Approximate values from a learned model for known or invented materials (not simulated directly).

compound  symmetry  method  atomization energy per atom [eV atom⁻¹]
Sb6PtAg5  Cmmm  ML-r²SCAN  2.9
Si5P3Se8  P2/c  ML-r2SCAN+rVV10  3.8
Sr2Ca2CuAgMo4  C2/c  ML-r²SCAN  3.7
Ba4CaCu3  Pmmm  ML-r²SCAN  2.7
BeCdZn2P8  C2  ML-r2SCAN+rVV10  3.3
BiIn2Te4  I4/m  ML-r2SCAN+rVV10  2.9
SnP4  P21/c  ML-r²SCAN  3.3
SrCoRu5  P-31c  ML-r²SCAN  5.1